Surrogate-model predictions for materials that may not exist (not first-principles results)

[ML-r2SCAN] BaZn4Ge3 (space group P4/mmm, #123): K0 = 64 GPa
[ML-HSEsol] Mg4MnHgSe2S4 (space group I-4, #82) (remark: without LO-TO splitting): top zone-centre optical mode = 342 cm^-1
[ML-r2SCAN with HSE06 band edges] BaZn2(AsO4)2 (space group P2_1/c, #14), chromium incorporated on the arsenic sublattice (CrAs) (remark: further charges may be stable): (1+/0) CTL above the VBM = 3.0 eV
[ML-HSE06] Cs4Os3O9 (space group C2, #5): estimated band gap = 1.7 eV
[ML-r2SCAN] Rb6CaO4 (space group P63mc): average linear thermal expansion coefficient at 300 K = 23 ppm/K
[ML-r2SCAN+rVV10 with HSE06 band edges] Ag3PO4(100) contacted by ZrN(100) (remark: this method failed a lab check): barrier height ΦBn = 0.3 eV
[ML-r2SCAN+rVV10] Tl2Cd3Cl8 (space group C2/m): effective hole mass = 1.8 mₑ
[ML-HSE06] (100)-oriented CsAgSe surface (space group P4/nmm, #129), from the bulk band edges: ionization potential = 4.0 eV
[ML-r2SCAN+rVV10] monolayer BiOI on TiSe2: ideal work of separation (unrelaxed) = 0.2 J/m2
[an ML model of a learned potential] a-La0.7Si0.3Ox: specific mass = 5.3 g/cc
[ML-r2SCAN] Fe0.85Ta0.09Ni0.06 metallic glass (remark: a learned potential made the glass): energy of formation = 0.1 eV per atom
[ML-r2SCAN+U] FeP2TeO8 (space group P-1, #2) (remark: without LO-TO splitting): top zone-centre optical mode = 1222 cm^-1
[ML-r2SCAN with HSE06's shift] a-Te0.53Se0.31Ga0.08Sb0.08 (remark: a learned potential made the glass; this method failed a lab check): estimated band gap energy by the Tauc method = 0.7 eV
[ML-HSE06+SOC] Si1−xGex (x = 0.96875)–Si1−xGex (x = 0.4375) heterointerface, (001) orientation, at the in-plane lattice constant of Si0.6875Ge0.3125 (remark: this method failed a lab check): conduction-band offset (Si0.5625Ge0.4375 minus Si0.03125Ge0.96875) = -0.2 eV
[ML-r2SCAN with HSE06 band edges] TaRuAs (space group F-43m, #216), sulfur incorporated on the arsenic sublattice (SAs) (remark: further charges may be stable): (1+/0) CTL above the VBM = 1.3 eV
[ML-r2SCAN+rVV10] Bi6Sb2Te3S (space group C2/m): plasma frequency ωp = 3.1 eV
[ML-r2SCAN] (110)-oriented Fe3AlC surface (space group Pm-3m, #221): r²SCAN ΔE_ads(N) = -1.1 eV
[ML-HSE06] Hf3Ni4Bi4 (space group I-42m, #121), oxygen incorporated on the bismuth sublattice (OBi) (remark: further charges may be stable): acceptor ionization energy (0/1−) = 0.3 eV
[ML-r2SCAN+rVV10 with HSE06 band edges] monoclinic HfO2(11-1) deposited on RuS2(100): valence-band offset (HfO2 minus RuS2) = -1.8 eV
[ML-r2SCAN+rVV10] Fd-3m ZrW2(111) on P-6m2 WC(10-11) (remark: this method failed a lab check): interfacial work of separation = 6.0 J/m2
[ML-r2SCAN+rVV10] a-Ga0.44Te0.36As0.2 (remark: a learned potential made the glass): gravimetric density = 5.3 g/cc
[an ML model of a dielectric-dependent hybrid+SOC] β-AlxIn1−xGaO3 (x = 0.75)–β-(AlxGa1−x)2O3 (x = 0.375) heterointerface, (010) orientation, at the in-plane lattice constant of β-AlIn0.25Ga0.75O3 (remark: this method failed a lab check): conduction-band offset (β-Al0.75Ga1.25O3 minus β-Al0.75In0.25GaO3) = 0.3 eV
[ML-r2SCAN with HSE06 band edges] Sc5Si3 on AlGaAs2(001) (remark: this method failed a lab check): barrier height ΦBn = 0.6 eV
[ML-r2SCAN+rVV10] amorphous Al65N35 at 2.911 g/cm³ (remark: a learned potential made the glass): elastic modulus = 250 GPa
[ML-r2SCAN with HSE06 band edges] HfRh on an AlSb(001) substrate (remark: this method failed a lab check): barrier height ΦBn = 0.9 eV
[ML-r2SCAN] TbAgIn2 (space group Cmcm, #63): plasma frequency ωp = 3.9 eV
[ML-HSE06] Rb2AgPS4 (space group P-1, #2): estimated band gap = 3.5 eV
[ML-r2SCAN+rVV10 with HSE06 band edges] monolayer WSSe (Se side down) on Hf(0001) (remark: this method failed a lab check): barrier height ΦBn = 0.8 eV
[ML-r2SCAN+U] BaCa2V2O8 (space group R-3, #148) (remark: without LO-TO splitting): top zone-centre optical mode = 906 cm^-1
[ML-HSE06+SOC] GaSb/Zn0.75Mg0.25Se0.6875Te0.3125 on Zn0.875Cd0.125Se(001) (remark: this method failed a lab check): valence-band offset (GaSb minus Zn0.75Mg0.25Se0.6875Te0.3125) = 1.6 eV
[ML-r2SCAN+rVV10 with HSE06 band edges] Pnnm OsP2(101) on P-3m1 CaCd2As2(0001): valence-band offset (OsP2 minus CaCd2As2) = -0.2 eV
[ML-r2SCAN] MgB4N4 (space group P-3m1), (10-14) surface: γ_surf = 1.4 J/m2